* junction between BaHfxTi1−xO3 (x = 0.75) and SrGeO3, pseudomorphic on PrScO3(001): an ML model of a dielectric-dependent hybrid+SOC (remark: this method failed a lab check) hole barrier from the first layer into the second -0.44 eV
* MgSO3 in Pnma, orthorhombic, (112) surface: ML-r2SCAN+rVV10 ionization potential 6.70 eV
* R-3 BaSnF6(10-10) on F-43m CdTe(100): ML-r2SCAN+rVV10 (remark: this method failed a lab check) work of separation 0.32 J/m²
* amorphous SiO2/HfO2 stack with a layer of yttrium oxide at a cation areal density of 10.9×10¹⁴ cm⁻²: ML-DFT (r2SCAN) (remark: a learned potential made the glass; this method failed a lab check; the HfO2 is largely crystalline) threshold shift -0.389 V
* PaBr2Cl2 in Cmmm: ML-r2SCAN+rVV10 hole mass 17.5 m_e
* Li2MoO2 (lithium molybdenum oxide) in R-3m, rhombohedral: ML-HSE06+D3 formation energy -1.75 eV/atom
* CsH2F3 in P212121: ML-optB86b-vdW formation energy -2.13 eV/atom
* Fm-3m Pt(100) on C2/m In2Ge2O7(010): ML-r2SCAN+rVV10 (remark: this method failed a lab check) work of separation 1.65 J/m²
* Sc4PtC2 (scandium platinum carbide) in Cmcm, orthorhombic: ML-DFT (r2SCAN) estimated band gap 0.00 eV
* Ta29AsN50 in Amm2, orthorhombic, (010) surface: ML-DFT (r2SCAN) ionization potential 5.20 eV
* AgZn on α-Ga2O3(0001): ML-DFT (r2SCAN) interface energy 0.84 J/m²
* Al6Zn4Cd2Hg3Se18 in Fd-3m, cubic: ML-G0W0 with spin-orbit coupling estimated band gap 1.90 eV